Machine-learning estimates, not calculations

K2Se(111) on a MgI2(0001) substrate | ML-r2SCAN+rVV10 | interfacial work of separation 0.2 J/m2
Im-3m Na(100) on Pnma LaAsTe(101) | ML-r2SCAN+rVV10 (remark: this method failed a lab check: work of separation) | interfacial work of separation 0.8 J/m2
tetragonal YSi2(001) on a LaCuOS(001) substrate | ML-r2SCAN+rVV10 (remark: this method failed a lab check: work of separation) | interfacial work of separation 2.3 J/m2
HfGe2(010) on a HoAs(100) substrate | ML-r2SCAN+rVV10 | interfacial work of separation 1.5 J/m2
CrB(111) on a Li2ZrF6(20-21) substrate | ML-r2SCAN+rVV10 (remark: this method failed a lab check: work of separation) | interfacial work of separation 0.2 J/m2
InGaAs2(100) [zincblende (110)] on an AgAlS2(101) substrate | ML-r2SCAN+rVV10 | interfacial work of separation 0.8 J/m2
monoclinic HfO2(10-1) on a RuIn3(101) substrate | ML-r2SCAN+rVV10 | interfacial work of separation 1.3 J/m2
SrPd5(10-10) on a tetragonal GeO2(110) substrate | ML-r2SCAN+rVV10 (remark: this method failed a lab check: work of separation) | interfacial work of separation 1.7 J/m2
Fm-3m DyH2(111) on Cc Cu2SiS3(010) | ML-r2SCAN+rVV10 (remark: this method failed a lab check: work of separation) | interfacial work of separation 1.5 J/m2
NbIr3(111) on an YMg(111) substrate | ML-r2SCAN+rVV10 | interfacial work of separation 3.7 J/m2
R-3m Bi(01-15) on P63mc MgTe(10-10) | ML-r2SCAN+rVV10 (remark: this method failed a lab check: work of separation) | interfacial work of separation 0.4 J/m2
PdSb2(100) on a trigonal La2O3(0001) substrate | ML-r2SCAN+rVV10 (remark: this method failed a lab check: work of separation) | interfacial work of separation 0.5 J/m2
Ca3WO6(001) on a BeTe(100) substrate | ML-r2SCAN+rVV10 | interfacial work of separation 2.1 J/m2
Ru(0001) on a Ra(100) substrate | ML-r2SCAN+rVV10 | interfacial work of separation 1.7 J/m2
I4/mmm Pt2Si(101) on P63/mmc Ta2GaC(0001) | ML-r2SCAN+rVV10 | interfacial work of separation 4.2 J/m2
PtCoO2(01-12) on a CuInS2(110) substrate | ML-r2SCAN+rVV10 (remark: this method failed a lab check: work of separation) | interfacial work of separation 1.1 J/m2